Machine-learning estimates, not calculations

With ML-r²SCAN+rVV10, we obtain for the Tl(10-11)/NbGe₂(10-10) interface an interface separation energy of 1.44 J m⁻².
Calculations on the Ti₂GaC(0001)/cubic TaN(100) interface with ML-r²SCAN+rVV10 yield an interface separation energy of 3.79 J m⁻².
Calculations on the SiC(100) (F-43m)/MgF₂(100) interface with ML-r²SCAN+rVV10 yield an interface separation energy of 0.64 J m⁻².
With ML-r²SCAN+rVV10, we obtain for the K₂PdCl₄(001)/BaS(100) interface an interface separation energy of 0.28 J m⁻².